# Output of a DFT surrogate for known or invented materials (not simulated directly)

Crystal & Symmetry & Method & Equivalent Debye temperature for the first phonon frequency moment [K] \\
\hline
SrSnSi3O9 & P-6c2 & ML-r²SCAN & 926 \\
BaZnAs2O5 & P3221 & ML-r²SCAN & 593 \\
Sb2SiO4F2 & Pnma & ML-r²SCAN & 715 \\
Y4PdGa3 & Pmm2 & ML-r²SCAN & 245 \\
Al4Cu7Bi3P2S18 & C2 & ML-r²SCAN+rVV10 & 436 \\
BaZn3O4 & Pmn21 & ML-r²SCAN & 534 \\
ZrZn7Co14Se2O28 & Fd-3m & ML-r²SCAN & 776 \\
ordered Ba0.8Ca0.2O & Aea2 & ML-r²SCAN & 353 \\